| compound | theory | remark | unrelaxed work of separation [J/m²] |
|---|---|---|---|
| Y3Au on a-Al2O3, with 2 interfacial O atoms per nm² | ML-r2SCAN | a learned potential made the glass | 3.69 |
| Ca3Re on a-Al2O3 | ML-r2SCAN | a learned potential made the glass | 2.66 |
| Mn3La on amorphous Al2O3 | ML-r2SCAN | a learned potential made the glass | 2.35 |
| Ni3Be on amorphous Al2O3 with 4.5 O/nm² between them | ML-r2SCAN | a learned potential made the glass | 2.66 |
| largely disordered Ni3Ir on a-ZrO2, with 4.5 interfacial O atoms per nm² | ML-r2SCAN | a learned potential made the glass | 2.37 |
| crystalline Ir3VC4 on amorphous Al2O3 | ML-r2SCAN | a learned potential made the glass | 1.28 |
| largely disordered AuRu on a-Al2O3 | ML-r2SCAN | a learned potential made the glass | 0.92 |
| Al3Mo on a-SiO2 | ML-r2SCAN | a learned potential made the glass | 0.62 |
| crystalline Zr on amorphous HfSiO4 with 7 O/nm² between them | ML-r2SCAN | a learned potential made the glass | 1.93 |
| WPt on a-Al2O3 | ML-r2SCAN | a learned potential made the glass | 1.80 |
| crystalline HfTa on amorphous ZrO2 | ML-r2SCAN | a learned potential made the glass | 4.24 |
| crystalline Mo3Ti on a-Al2O3 | ML-r2SCAN | a learned potential made the glass | 2.72 |